Output of a DFT surrogate (not first-principles results).

[ML-r²SCAN shifted to the HSE06 gap] RaMgH4 (Ama2): refractive index n in the crystallographic c direction at λ = 589 nm = 2.0